Estimates for ideal, clean interfaces

Task: estimate the estimated r²SCAN+rVV10 result for a platinum digermanide (110) (Pnnm)/scandium fluoride (100) (Pm-3m) stack (remark: this method failed a lab check: work of separation).
Answer: work of separation 0.38 J/m²

Q: What does estimated r²SCAN+rVV10 give for a titanium diboride (0001) (P6/mmm)/Co2Al9 (101) (P21/c) stack?
A: The work of separation is 4.52 J/m².

Task: estimate the estimated r²SCAN+rVV10 result for P-6m2 GaSe(0001) on Pn-3m Ag2O(110).
Answer: work of separation 0.63 J/m²

Q: What does estimated r²SCAN+rVV10 give for a nickel diantimonide (110) (Pnnm)/cobalt (100) (Fm-3m) stack?
A: The work of separation is 2.97 J/m².

Task: estimate the estimated r²SCAN+rVV10 result for a titanium dioxide (101) (P42/mnm)/praseodymium oxysulfide (0001) (P-3m1) stack.
Answer: work of separation 1.35 J/m²

Q: What does estimated r²SCAN+rVV10 give for Im-3m V(110) on Pm-3m NdCd(111)?
A: The work of separation is 2.94 J/m².

Q: What does estimated r²SCAN+rVV10 give for aluminum (001)/yttrium disilicate (110) (thortveitite type) (remark: this method failed a lab check: a work of adhesion's change between two substrates)?
A: The work of separation is 0.92 J/m².

Task: estimate the estimated r²SCAN+rVV10 result for a titanium diboride (10-12) (P6/mmm)/ruthenium dioxide (101) (P42/mnm) stack.
Answer: work of separation 4.58 J/m²

Task: estimate the estimated r²SCAN+rVV10 result for a Zr3Ge (100) (P42/n)/ThIr5 (10-10) (P6/mmm) stack.
Answer: work of separation 4.99 J/m²

Q: What does estimated r²SCAN+rVV10 give for a tungsten disilicide (110) (I4/mmm)/CaAg (111) (Cmcm) stack?
A: The work of separation is 2.13 J/m².

Task: estimate the estimated r²SCAN+rVV10 result for a HfIr3 (100) (Pm-3m)/AlGaAs2 (112) (P-4m2) [zincblende (110)] stack (remark: this method failed a lab check: work of separation).
Answer: work of separation 3.71 J/m²

Q: What does estimated r²SCAN+rVV10 give for I-42d AgInS2(101) on I4/mmm KrF2(112)?
A: The work of separation is 1.1 J/m².

Task: estimate the estimated r²SCAN+rVV10 result for a gallium antimonide (100) (F-43m)/cadmium selenide (100) (F-43m) stack.
Answer: work of separation 0.98 J/m²

Q: What does estimated r²SCAN+rVV10 give for Pb(001) on LaGaO3(010) (orthorhombic perovskite structure) (remark: this method failed a lab check: a work of adhesion's change between two substrates)?
A: The work of separation is 1.18 J/m².

Task: estimate the estimated r²SCAN+rVV10 result for a TmTl (110) (Pm-3m)/LuIr2 (111) (Fd-3m) stack.
Answer: work of separation 3.45 J/m²

Q: What does estimated r²SCAN+rVV10 give for P4/mmm TiAl(101) on Fm-3m Ag(100)?
A: The work of separation is 2.63 J/m².

Q: What does estimated r²SCAN+rVV10 give for gallium (010)/Ti-terminated titanium tin carbide (0001) (211 MAX type) (remark: this method has passed no lab check, and failed one on pairs that react)?
A: The work of separation is 3.58 J/m².

Task: estimate the estimated r²SCAN+rVV10 result for Fm-3m Co2MnAl(111) on Pm-3m TmAu(110).
Answer: work of separation 3.31 J/m²

Task: estimate the estimated r²SCAN+rVV10 result for Fm-3m Co(111) on P-3m1 CaMg2N2(10-11) (remark: this method failed a lab check: work of separation).
Answer: work of separation 1.17 J/m²

Task: estimate the estimated r²SCAN+rVV10 result for a titanium monosilicide (001) (Pnma)/copper (110) (Fm-3m) stack.
Answer: work of separation 2.84 J/m²

Q: What does estimated r²SCAN+rVV10 give for a Ni3Sn4 (20-1) (C2/m)/lanthanum oxide (0001) (P-3m1) stack (remark: this method failed a lab check: work of separation)?
A: The work of separation is 0.9 J/m².

Q: What does estimated r²SCAN+rVV10 give for a trinickel phosphide (110) (I-4)/yttrium dihydride (110) (Fm-3m) stack?
A: The work of separation is 2.15 J/m².

Task: estimate the estimated r²SCAN+rVV10 result for silver (111)/lithium fluoride (110) (rock salt type) (remark: this method failed a lab check: a work of adhesion's change between two substrates).
Answer: work of separation 0.47 J/m²

Q: What does estimated r²SCAN+rVV10 give for a LaMg (110) (Pm-3m)/beryllium (10-10) (P63/mmc) stack?
A: The work of separation is 2.48 J/m².

Task: estimate the estimated r²SCAN+rVV10 result for a Co2MnSi (110) (Fm-3m)/silica (101) (P43212) stack (remark: this method failed a lab check: work of separation).
Answer: work of separation 1.53 J/m²

Q: What does estimated r²SCAN+rVV10 give for I4/mmm VNi3(001) on Fm-3m NaI(100) (remark: this method failed a lab check: work of separation)?
A: The work of separation is 0.68 J/m².

Task: estimate the estimated r²SCAN+rVV10 result for tin (100)/vanadium nitride (110) (rock salt type) (remark: this method has passed no lab check, and failed one on pairs that react).
Answer: work of separation 1.75 J/m²

Task: estimate the estimated r²SCAN+rVV10 result for TiN(001) on V-ended V3Si(111) (A15 structure) (remark: this method has passed no lab check, and failed one on pairs that react).
Answer: work of separation 2.99 J/m²

Q: What does estimated r²SCAN+rVV10 give for Sn(100) on Y2Si2O7(111) (thortveitite structure) (remark: this method failed a lab check: a work of adhesion's change between two substrates)?
A: The work of separation is 0.54 J/m².

Task: estimate the estimated r²SCAN+rVV10 result for gold (001)/bismuth oxide (−101) (bismite type) (remark: this method failed a lab check: a work of adhesion's change between two substrates).
Answer: work of separation 0.81 J/m²

Task: estimate the estimated r²SCAN+rVV10 result for an aluminum (111) (Fm-3m)/aluminum diboride (10-12) (P6/mmm) stack.
Answer: work of separation 1.95 J/m²

Q: What does estimated r²SCAN+rVV10 give for a Ti5Al2C3 (0001) (R-3m)/strontium dialuminate (100) (C2/c) stack (remark: this method failed a lab check: work of separation)?
A: The work of separation is 2.13 J/m².